Rough figures, taken from calculations and perturbed at random.

The approximate HSE06 data give the transition level above valence band (-1/-2) for a complex of a C self-interstitial and a Ge-for-Si substitution in 4H-SiC as 2.89 eV.
Approximate r2SCAN (Ansatz, unrelaxed, k points: 4) | the Al dopant occupying Si site 7 in the film of an a-Ti₀.₅₀(Si,Ge)0.50-on-Si₀.₅Ge₀.₅ contact (coordination 5 Ti + 2 Ge + 1 Si, sample 3) | segregation energy from the bulk | -0.04 eV
With the approximate HSE06 functional, the migration barrier (within the (1 0 0) plane) for interstitial Zn diffusion in monoclinic ZrO₂ (P2₁/c, charge state +2) works out to about 1.93 eV.
Modelling hexagonal Al₅C₃N(0001) with a rock-salt LiH(100) overlayer with approximate r2SCAN+rVV10 with HSE06 band edges, one finds that the valence offset (film less substrate) is -1.6 eV.
In the approximate HSE06 description of a complex of a Sc-for-Ga substitution and a P-for-N substitution in wurtzite GaN (P6₃mc), the binding energy (positive if they attract) (between neutral defects) is about -0.4 eV.
Within approximate HSE06, the migration barrier (in all three dimensions) for interstitial In diffusion in diamond-cubic C (Fd3̄m, charge state +1) (remark: In r2SCAN a form with the displaced host atom further from the guest, or the host further rearranged, lies up to 0.6 eV below the lowest compact form; At the highest saddle the closed shell isn't the lowest electronic state; If the spin changes on the way, to 2 unpaired electrons, the barrier in r2SCAN could be as low as 4.68 eV; If the spin changes on the way, to 2 unpaired electrons, the barrier in HSE06 could be as low as 4.81 eV) comes to 5.30 eV.
As for orthorhombic Sb₂Se₃(100) contacted by cubic FeCo(110) (remark: this method failed a lab check: a barrier's change between two metals on one substrate), the electron barrier with approximate r2SCAN+rVV10 with HSE06 band edges comes out at about 0.73 eV.
The approximate r2SCAN+rVV10 with HSE06 band edges result for the valence offset (film less substrate) of triclinic In₄Sn₃O₁₂(001) with an orthorhombic BaCu₂Se₂(001) overlayer is 2.04 eV.
The table lists the approximate r2SCAN upper bound on the migration barrier (in all three dimensions) for interstitial Pd diffusion in corundum Al₂O₃ (R3̄c, charge state 0) as about 2.0 eV.
